According to ML-r2SCAN meta-GGA, Sc4Pt3Ir (Pmmm) has a largest spin moment within a sphere of 0.36 μB. At the ML-r2SCAN+rVV10 level, ReTe₂Br₁₂ (P1̄) shows a largest spin moment within a sphere of 1.93 μB. At the ML-r2SCAN+U level, cupric metaphosphate (C2/c) shows a largest spin moment within a sphere of 0.78 μB. According to ML-r2SCAN meta-GGA, CaMnRhP2 (Cmmm) has a largest spin moment within a sphere of 3.30 μB. According to ML-r2SCAN meta-GGA, Sr₂Ni₆Pt₅ (I4/mmm) has a largest spin moment within a sphere of 0.88 μB. According to ML-r2SCAN meta-GGA, Y₇Co₂Se₂ (Imm2) has a largest spin moment within a sphere of 1.45 μB. According to ML-r2SCAN+U, Ca₃Nb₃Fe₃C₃Se₃O₂₂ (P1̄) has a largest spin moment within a sphere of 3.62 μB. At the ML-r2SCAN+U level, SrNiF₄ (I4/mcm) shows a largest spin moment within a sphere of 1.74 μB.